## Ba<sub>2</sub>LuAlO<sub>5</sub> (101) [No. 11]
ML-r2SCAN meta-GGA results
ionization energy: 3.96 eV

## AlGeTe (0001) [No. 166]
ML-r²SCAN+rVV10 results
ionization energy: 4.79 eV

## KBaGdMoO6 [P4/nmm, no. 129], (001)-oriented surface
ML-r2SCAN meta-GGA results
ionization energy: 4.18 eV

## La<sub>2</sub>YB<sub>3</sub>O<sub>9</sub> (110) [No. 15]
ML-r2SCAN meta-GGA results
ionization energy: 6.09 eV

## FrBiThS<sub>4</sub> (001) [No. 14]
ML-r2SCAN meta-GGA results
ionization energy: 3.75 eV

## CsBiS<sub>2</sub> (001) [No. 14]
ML-r²SCAN+rVV10 results
ionization energy: 4.51 eV

## sodium niobate (011) [No. 57]
ML-r2SCAN meta-GGA results
ionization energy: 6.43 eV

## MgHfN<sub>2</sub> (114) [No. 141]
ML-r2SCAN meta-GGA results
ionization energy: 4.28 eV

## Y6NiTa2O13Br5 [P-1], (100) surface
ML-r²SCAN+rVV10 results
ionization energy: 6.80 eV

## AcAgSe<sub>2</sub> (100) [No. 14]
ML-r²SCAN+rVV10 results
ionization energy: 5.53 eV

## K2Sr2Au3Bi [R-3m], (01-18) surface
ML-r²SCAN+rVV10 results
ionization energy: 2.81 eV

## Bi<sub>2</sub>Ge<sub>2</sub>Te<sub>5</sub> (11-21) [No. 164]
ML-r²SCAN+D4 results
ionization energy: 4.92 eV

## GeSi5B23 [Cm], (010) surface
ML-r²SCAN+rVV10 results
ionization energy: 4.93 eV

## Sc<sub>2</sub>MoO<sub>6</sub> (001) [No. 19]
ML-r2SCAN meta-GGA results
ionization energy: 7.57 eV

## CsAg2TaS4 [Ama2], (010) surface
ML-r2SCAN meta-GGA results
ionization energy: 4.97 eV

## PdC<sub>8</sub>O<sub>2</sub>N<sub>2</sub>H<sub>10</sub>I<sub>2</sub> (102) [No. 2]
ML-r²SCAN+rVV10 results
ionization energy: 5.58 eV